Surrogate-model predictions

formula & method & remark & interfacial work of separation [J m⁻²] \\
\hline
Fm-3m Au(111) on Fm-3m YB12(111) & estimated r²SCAN+rVV10 & - & 2.6 \\
TiSi$_2$(001) (Cmcm) grown on Li(100) (Im-3m) & estimated r²SCAN+rVV10 & - & 1.8 \\
NdSe(100) (Fm-3m) grown on TiRu(100) (Pm-3m) & estimated r²SCAN+rVV10 & - & 2.8 \\
Cmcm SrSn(010) on Fm-3m K2PtCl6(110) & estimated r²SCAN+rVV10 & this method failed a lab check: work of separation & 1.5 \\
RbTmO$_2$(0001) (R-3m) grown on CuInSe$_2$(103) (I-42d) & estimated r²SCAN+rVV10 & - & 0.4 \\
TiAl(101) on SiO2(110) (rutile structure) & estimated r²SCAN+rVV10 & this method failed a lab check: a work of adhesion's change between two substrates & 1.4 \\
I41/amd YSi2(101) on P63/mmc Sm(0001) & estimated r²SCAN+rVV10 & - & 2.5 \\
Co(100) (Fm-3m) grown on K$_3$Sb(0001) (P6$_3$/mmc) & estimated r²SCAN+rVV10 & this method failed a lab check: work of separation & 0.5 \\
NiAl(110) in contact with anti-rutile-structured Ti$_2$N(101) & estimated r²SCAN+rVV10 & this method has passed no lab check, and failed one on pairs that react & 2.8 \\
Pnnm NiSb2(010) on Pm-3m Ni3Si(100) & estimated r²SCAN+rVV10 & - & 2.7 \\
CaZn$_2$As$_2$(10-11) (P-3m1) grown on SrZn$_2$P$_2$(10-11) (P-3m1) & estimated r²SCAN+rVV10 & - & 1.2 \\
BaMoO$_3$(110) (Pm-3m) grown on LaInO$_3$(100) (Pnma) & estimated r²SCAN+rVV10 & this method failed a lab check: work of separation & 2.7 \\
TiW(110) (Fd-3m) [bcc (110)] grown on Sr$_2$Nb$_2$O$_7$(010) (Cmc2$_1$) & estimated r²SCAN+rVV10 & this method failed a lab check: work of separation & 2.3 \\
Pt$_2$Si(100) (I4/mmm) grown on Co$_2$FeAl(100) (Fm-3m) & estimated r²SCAN+rVV10 & - & 3.6 \\
Pd(111) in contact with Si-terminated 312 MAX-structured Ti$_3$SiC$_2$(0001) & estimated r²SCAN+rVV10 & this method has passed no lab check, and failed one on pairs that react & 4.7 \\
Im-3m W(110) on Fd-3m LaRh2(111) & estimated r²SCAN+rVV10 & - & 3.5 \\
R-3c Ni3C(10-14) on F-43m CuBr(110) & estimated r²SCAN+rVV10 & this method failed a lab check: work of separation & 1.6 \\
YP(100) (Fm-3m) grown on BaTiO$_3$(100) (Amm2) & estimated r²SCAN+rVV10 & this method failed a lab check: work of separation & 2 \\
TbMg(100) (Pm-3m) grown on Pb$_2$ZrTiO$_6$(110) (I4mm) [perovskite (100)] & estimated r²SCAN+rVV10 & this method failed a lab check: work of separation & 2.7 \\
CuCl(100) (F-43m) grown on ZnAl$_2$Se$_4$(001) (I-4) & estimated r²SCAN+rVV10 & - & 1.2 \\
Os(10-11) (P6$_3$/mmc) grown on Pd$_7$Se$_4$(010) (P2$_1$2$_1$2) & estimated r²SCAN+rVV10 & - & 3.5 \\
Th(100) (Fm-3m) grown on C(110) (Fd-3m) & estimated r²SCAN+rVV10 & this method failed a lab check: work of separation & 4.7 \\
Rb$_2$S$_3$(110) (Cmc2$_1$) grown on GeTe(111) (Fm-3m) & estimated r²SCAN+rVV10 & - & 0.4 \\
Sn(100) (I4$_1$/amd) grown on Ba$_2$ZnAs$_2$(110) (Ibam) & estimated r²SCAN+rVV10 & this method failed a lab check: work of separation & 0.8 \\
AcH$_2$(111) (Fm-3m) grown on TmMg(100) (Pm-3m) & estimated r²SCAN+rVV10 & - & 1.6 \\
TiSi$_2$(010) (Cmcm) grown on Fe$_2$O$_3$(0001) (R-3c) & estimated r²SCAN+rVV10 & this method failed a lab check: work of separation & 2.5 \\
TiTc(111) (Pm-3m) grown on AuSn(10-10) (P6$_3$/mmc) & estimated r²SCAN+rVV10 & - & 3.2 \\
LaCd(110) (Pm-3m) grown on Ag(100) (Fm-3m) & estimated r²SCAN+rVV10 & - & 2 \\
VB$_2$(10-11) (P6/mmm) grown on Ti$_2$GaC(0001) (P6$_3$/mmc) & estimated r²SCAN+rVV10 & - & 4.7 \\
LaRu$_2$(111) (Fd-3m) grown on TiS$_2$(0001) (P-3m1) & estimated r²SCAN+rVV10 & this method failed a lab check: work of separation & 2.1 \\
Pm-3m YbIn(110) on Fm-3m Cs2PbCl6(110) & estimated r²SCAN+rVV10 & this method failed a lab check: work of separation & 1.9 \\
Hf(0001) in contact with C(110) (diamond type) & estimated r²SCAN+rVV10 & this method failed its lab check & 5.8 \\